Learned estimates of DFT results for materials that may not exist.

ML-r2SCAN+rVV10 with HSE06 band edges run on MgTe(10-10)/YBO3(100) junction finished: valence band offset (MgTe relative to YBO3) = 3.04 eV
ML-r2SCAN+rVV10 with HSE06 band edges run on SrTe(100)/Cu3PSe4(110) junction finished: valence band offset (SrTe relative to Cu3PSe4) = 0.05 eV
ML-r2SCAN+rVV10 with HSE06 band edges run on cubic C(111)/RbBr(100) junction finished: valence band offset (C relative to RbBr) = 0.59 eV
ML-r2SCAN+rVV10 with HSE06 band edges run on R-3m Bi2Te3(0001) on I-42d AgGaS2(110) finished: valence band offset (Bi2Te3 relative to AgGaS2) = 0.62 eV
ML-r2SCAN+rVV10 with HSE06 band edges run on Na3Sb(0001)/NiF2(100) junction finished: valence band offset (Na3Sb relative to NiF2) = 3.92 eV
ML-r2SCAN+rVV10 with HSE06 band edges run on LiCoO2(10-14)/GaAs(110) junction, fit 3 finished: valence band offset (LiCoO2 relative to GaAs) = -1.59 eV
ML-r2SCAN+rVV10 with HSE06 band edges run on BaF2(111)/LaCuOSe(100) junction finished: valence band offset (BaF2 relative to LaCuOSe) = -5.26 eV
ML-r2SCAN+rVV10 with HSE06 band edges run on SrHfO3(010)/TiO2(112) [I41/amd] junction finished: valence band offset (SrHfO3 relative to TiO2) = 0.56 eV
ML-r2SCAN+rVV10 with HSE06 band edges run on SiC2N4(110)/tetragonal GeO2(100) junction finished: valence band offset (SiC2N4 relative to GeO2) = 1.41 eV
ML-r2SCAN+rVV10 with HSE06 band edges run on TeO2(110)/MgBe2N2(0001) junction finished: valence band offset (TeO2 relative to MgBe2N2) = -1.34 eV
ML-r2SCAN+rVV10 with HSE06 band edges run on KBr(110)/Pb2OClF(010) junction finished: valence band offset (KBr relative to Pb2OClF) = -0.20 eV
ML-r2SCAN+rVV10 with HSE06 band edges run on tetragonal GeO2(110)/BaMg2P2(10-11) junction finished: valence band offset (GeO2 relative to BaMg2P2) = -3.34 eV
ML-r2SCAN+rVV10 with HSE06 band edges run on PrNbO4(010)/TaON(11-1) junction (remark: 4f levels left out) finished: valence band offset (PrNbO4 relative to TaON) = -1.77 eV
ML-r2SCAN+rVV10 with HSE06 band edges run on P-4m2 Si3Ge(112) [diamond structure (110)] on R-3 SbI3(10-11) finished: valence band offset (Si3Ge relative to SbI3) = 1.08 eV
ML-r2SCAN+rVV10 with HSE06 band edges run on P42/mnm SnO2(101) on I4/mmm Ba2PbO4(001) finished: valence band offset (SnO2 relative to Ba2PbO4) = -0.39 eV
ML-r2SCAN+rVV10 with HSE06 band edges run on Bi2Te3(0001)/RbLuO2(0001) junction finished: valence band offset (Bi2Te3 relative to RbLuO2) = -0.38 eV
ML-r2SCAN+rVV10 with HSE06 band edges run on cubic CdS(111)B/NaO(10-10) junction finished: valence band offset (CdS relative to NaO) = -0.29 eV
ML-r2SCAN+rVV10 with HSE06 band edges run on P21/c La2SiO5(100) on P4/nmm SnO(001) finished: valence band offset (La2SiO5 relative to SnO) = -2.27 eV
ML-r2SCAN+rVV10 with HSE06 band edges run on B6As(01-12)/hexagonal GaN(10-10) junction finished: valence band offset (B6As relative to GaN) = 0.47 eV
ML-r2SCAN+rVV10 with HSE06 band edges run on cubic ZnS(110)/SrS(100) junction finished: valence band offset (ZnS relative to SrS) = -0.08 eV
ML-r2SCAN+rVV10 with HSE06 band edges run on SiO2(100) [P41212]/SrBiO3(010) junction finished: valence band offset (SiO2 relative to SrBiO3) = -3.11 eV
ML-r2SCAN+rVV10 with HSE06 band edges run on BaSe(100)/HgCdTe2(100) [zincblende (110)] junction finished: valence band offset (BaSe relative to HgCdTe2) = -0.91 eV
ML-r2SCAN+rVV10 with HSE06 band edges run on ZnO(10-10)/Bi2Sn2O7(110) junction finished: valence band offset (ZnO relative to Bi2Sn2O7) = 0.17 eV
ML-r2SCAN+rVV10 with HSE06 band edges run on MgGeAs2(001)/LiI(100) junction finished: valence band offset (MgGeAs2 relative to LiI) = 1.69 eV
ML-r2SCAN+rVV10 with HSE06 band edges run on Cmcm Ta3N5(110) on P31c Si3N4(10-10) finished: valence band offset (Ta3N5 relative to Si3N4) = 0.10 eV
ML-r2SCAN+rVV10 with HSE06 band edges run on Fm-3m NaF(100) on P21/c As2Se3(010) finished: valence band offset (NaF relative to As2Se3) = -3.06 eV
ML-r2SCAN+rVV10 with HSE06 band edges run on Bi2O2Se(101)/SrCN2(01-12) junction finished: valence band offset (Bi2O2Se relative to SrCN2) = 0.60 eV
ML-r2SCAN+rVV10 with HSE06 band edges run on YScO3(100)/K2Se(110) junction finished: valence band offset (YScO3 relative to K2Se) = -1.39 eV
ML-r2SCAN+rVV10 with HSE06 band edges run on Pm-3m TlBr(110) on I-42d ZnGeP2(101) finished: valence band offset (TlBr relative to ZnGeP2) = -1.04 eV
ML-r2SCAN+rVV10 with HSE06 band edges run on LiNbO3(11-20)/BaCO3(100) junction finished: valence band offset (LiNbO3 relative to BaCO3) = -0.67 eV
ML-r2SCAN+rVV10 with HSE06 band edges run on YN(100)/Ba2ZnSb2(010) junction finished: valence band offset (YN relative to Ba2ZnSb2) = -0.88 eV
ML-r2SCAN+rVV10 with HSE06 band edges run on LaInO3(001)/SiO2(001) [P41212] junction finished: valence band offset (LaInO3 relative to SiO2) = 1.81 eV